compound; symmetry; case; functional; remark; result
cubic HfB12(110)/monoclinic Li3TaO4(001); -; -; ML-r2SCAN+rVV10 with HSE06 band edges; this method failed a lab check; n-type Schottky barrier height 1.95 eV
largely disordered YSc deposited on amorphous Al2O3, with 2 O/nm² at the interface; -; -; ML-r2SCAN; a learned potential made the glass; unrelaxed work of separation 4.41 J/m²
GdB3O6; R3c; (11-20) surface; ML-r2SCAN; -; ionization potential (IP) 6.94 eV
Zr6AlSb2; P-62m; -; ML-r2SCAN; -; predicted band-gap energy 0.00 eV